Values estimated by a neural network for materials that may not exist

- As2PdSr3 (Pnma, No. 62), C at an interstitial site: an ML model of the study of a defect (r2SCAN+rVV10, against HSE06's band edges) (remark: further charges may be stable) E_form (mid-gap Fermi level, growth conditions favoring the defect) 3.0 eV
- BeCdTe2 (I-42d, No. 122), antisite Cd on the Te sublattice, growth conditions most conducive to defect formation: ML-r2SCAN+rVV10 with HSE06 band edges (remark: further charges may be stable) defect formation energy at mid-gap 2.7 eV
- CrKLiO4 (Pna21, No. 33), interstitial Li, growth conditions most conducive to defect formation: ML-r2SCAN with HSE06 band edges (remark: further charges may be stable) defect formation energy at mid-gap -0.3 eV
- GaLu2O6Sc (P21/c, No. 14), O vacancy, growth conditions most conducive to defect formation: ML-r2SCAN with HSE06 band edges (remark: further charges may be stable) defect formation energy at mid-gap 2.0 eV
- N2OZr2 (C2/m, No. 12), S at an interstitial site: an ML model of the study of a defect (r2SCAN, against HSE06's band edges) (remark: further charges may be stable) E_form (mid-gap Fermi level, growth conditions favoring the defect) 4.7 eV
- HfO4Sn (Cmmm, No. 65), Ni at an interstitial site, growth conditions most conducive to defect formation: ML-r2SCAN with HSE06 band edges (remark: further charges may be stable) defect formation energy at mid-gap 0.8 eV
- In4O12Sn3 (P-1, No. 2), Cl at an interstitial site: an ML model of the study of a defect (r2SCAN, against HSE06's band edges) (remark: further charges may be stable) E_form (mid-gap Fermi level, growth conditions favoring the defect) 4.6 eV
- CdMgP4Si2 (I-4, No. 82), H at an interstitial site, growth conditions most conducive to defect formation: ML-r2SCAN with HSE06 band edges (remark: further charges may be stable) defect formation energy at mid-gap 1.4 eV
- GeS4Si (I-4, No. 82), Co incorporated on the Ge sublattice: an ML model of the study of a defect (r2SCAN, against HSE06's band edges) (remark: further charges may be stable) E_form (mid-gap Fermi level, growth conditions favoring the defect) 1.5 eV
- BiGa3O6 (P-1, No. 2), Mn incorporated on the Ga sublattice, growth conditions most conducive to defect formation: ML-r2SCAN with HSE06 band edges (remark: further charges may be stable) defect formation energy at mid-gap 0.5 eV
- P2Te3 (C2/m, No. 12), Si incorporated on the P sublattice, growth conditions most conducive to defect formation: ML-r2SCAN+rVV10 with HSE06 band edges (remark: further charges may be stable) defect formation energy at mid-gap 0.9 eV
- Ca3In2O12Si3 garnet, Ga incorporated on the Ca sublattice, growth conditions most conducive to defect formation: ML-r2SCAN with HSE06 band edges (remark: further charges may be stable) defect formation energy at mid-gap 1.0 eV
- pyrochlore Dy2O7Zr2, O vacancy, growth conditions most conducive to defect formation: ML-r2SCAN with HSE06 band edges (remark: further charges may be stable) defect formation energy at mid-gap -1.6 eV
- CaSnO3 (R-3), interstitial K: an ML model of the study of a defect (r2SCAN, against HSE06's band edges) (remark: further charges may be stable) E_form (mid-gap Fermi level, growth conditions favoring the defect) 2.6 eV
- Ca3Ga2N4 (C2/c, No. 15), Tb incorporated on the Ca sublattice, growth conditions most conducive to defect formation: ML-r2SCAN with HSE06 band edges (remark: further charges may be stable) defect formation energy at mid-gap 0.8 eV
- Mg2GeSiN4 (P2), N vacancy: an ML model of the study of a defect (r2SCAN, against HSE06's band edges) (remark: further charges may be stable) E_form (mid-gap Fermi level, growth conditions favoring the defect) 2.4 eV